| crystal | space group | case | functional | surface energy [J/m²] |
|---|---|---|---|---|
| GeRh$_{16}$Pt$_7$ | Cm | (010)-oriented surface | ML-DFT (r2SCAN) | 2.38 |